Machine-learning estimates, not calculations

compound, space group, system, functional, migration barrier [eV]
alumina, "R-3c, no. 167", "manganese hopping between interstitial positions, corundum, charge state +2", estimated r2SCAN, 3.42
gallium oxide, "C2/m, no. 12", "vacancy-mediated tellurium diffusion on the oxygen sublattice, β-phase, charge state 0", surrogate HSE06, 3.92